Estimates, from a fitted model

Columns: ML-estimated heat conductivity [W/(m K)]; ML-estimated bulk modulus B [gigapascals]; ML-estimated Young's modulus E [GPa]; ML-estimated Debye temperature [K]
ZnReO3 = 5.6, 203, 200, 455
Gd4Si3Se12 = 1.0, 49.9, 56, 216
AlGe = 10, 69, 96, 349
LaNi4Sb12 = 11, 86, 121, 271
LiY0.09Lu0.91F4 = 4.1, 86, 91, 362
RbHfBiTe2S2 = 0.60, 29.1, 38.9, 162
Ca0.9438Sr0.0602Mg0.982Fe0.011Mn0.003C2O6 = 5.1, 98, 115, 568
Ca2GeSe4 = 1.5, 38.1, 46.5, 236
Re3S4Cl = 2.3, 26.1, 46.8, 187
Mg0.12Tm0.001Mo1.879O4 = 10, 220, 226, 571
Gd2.98Pb0.02Fe5O12 (Ia-3d, no. 230) = 4.8, 157, 183, 497
CsEuSe2 = 1.3, 33.8, 40.8, 164
Sc2HgS4 = 2.1, 83, 70, 255
GdTlAg2Se3 = 0.39, 44.1, 46.6, 161
SrSe3 = 1.2, 37.0, 53, 215
Te3O7 (P-1) = 2.7, 55, 80, 281